Machine-learning estimates, not calculations

tetragonal AgLaOS(001) covered by tetragonal V8N(100)
functional: ML-estimated r2SCAN+rVV10
remark: this method failed a lab check: work of separation
separation work: 2.8 J m-2

Pm-3n V3Sb(100) on P-3m1 La2O3(0001)
functional: ML-estimated r2SCAN+rVV10
remark: this method failed a lab check: work of separation
separation work: 1.7 J m-2

cubic BP(110) covered by tetragonal Zr2Si(001)
functional: ML-estimated r2SCAN+rVV10
remark: this method failed a lab check: work of separation
separation work: 3.4 J m-2

cubic NaBr(110) covered by D03 LaMg3(110)
functional: ML-estimated r2SCAN+rVV10
remark: this method failed a lab check: work of separation
separation work: 0.4 J m-2

orthorhombic SrCO3(001) covered by trigonal GeO2(10-10)
functional: ML-estimated r2SCAN+rVV10
separation work: 1.4 J m-2

hexagonal TaB2(0001) covered by monoclinic CoGe(001)
functional: ML-estimated r2SCAN+rVV10
separation work: 4.3 J m-2

orthorhombic Ca2SiO4(010) covered by hexagonal NiSb(10-10)
functional: ML-estimated r2SCAN+rVV10
remark: this method failed a lab check: work of separation
separation work: 0.7 J m-2

cubic BN(100) covered by C15 YRh2(110)
functional: ML-estimated r2SCAN+rVV10
remark: this method failed a lab check: work of separation
separation work: 3.5 J m-2